Estimates, from a fitted model

# ML-estimated Debye temperature [K]; ML-estimated thermal conductivity [W/(m K)]; ML-estimated atomic volume [Å³]; ML-estimated hardness [GPa]
Sr8Ga22.69Si23.31 (Pm-3n, no. 223) = 367 4.4 21.4 6.0
MgLa6Sb15 = 215 6.4 29.4 2.93
Ag3Li7 = 233 78 17.08 0.55
Cr2GeN0.1C0.9 = 476 14 11.36 2.88
V2As5 = 387 3.7 16.58 6.0
YbCu2.3Al9.7 = 434 35 16.81 5.4
NaO4Sn0.95Zn1.05 = 411 3.8 12.49 4.72
GaCrFe1.88Co0.12 = 415 8.0 12.24 5.7
ZrSi1.5S0.5 = 541 23 16.89 8.0
Zn4Cu3KO12 = 415 3.4 12.02 6.3
Cu9Mn3Pr2Sb7 = 248 9 18.98 3.25
V0.42Al0.58 = 590 10 14.70 5.5
Bi4In3La3 = 169 7.4 30.3 2.05
TcAg2Bi2Se2O4 = 220 0.75 16.83 1.95
Zr0.4Hf0.6As1.4Se0.5 = 322 3.1 19.46 4.56
Al2Co = 578 32 13.65 7.8
B3Ge5Ta9 = 387 17 14.53 15.3
Al5Y3S12 = 404 2.6 20.5 4.41
CuLa = 170 20 24.4 1.23
YFe2GeNb = 346 8.0 16.60 7.2
Au3Bi4Y3 = 200 1.5 25.2 3.02
NiLiSb = 320 34 16.18 3.36
TbK5I2O2 = 198 0.9 29.4 1.42
Ca6Zn3Fe4Si24 = 533 9 16.59 8.1
VMnH4O2F5 = 379 1.9 10.54 3.01
PdLuTe5 = 161 14 28.6 1.97
BiGdAl = 214 8 25.9 2.71
CdTeSb2Pd2 = 201 11 22.4 3.64
Nd3Mn4Ge4 (Immm) = 311 2.6 19.77 4.57
Tm5Sb4Te = 224 21 28.4 3.32
ScSiRh = 429 13 15.78 8.8
AgGe = 234 29 18.53 2.06